Estimates, from a fitted model

Columns: ML-estimated c-axis lattice constant [Å]; ML-estimated bulk modulus K [GPa]
P63/mmc Sc3Ta3C5, 14.0 220
Zn2Rb5S5 (I4mm, No. 107), 12.3 23
R3m MoSCl4, 9.8 11
Ti5Fe0.25Ru0.75Sb3 (P6_3/mcm, No. 193), 5.0 120
Ti3P (P4_2/n, No. 86), 4.54 140
Cr0.9Mn0.1C2 (P6/mmm, No. 191), 5.2 180
R3m LiMnN2, 10.2 120
I4/mcm K3MgH5, 10.8 18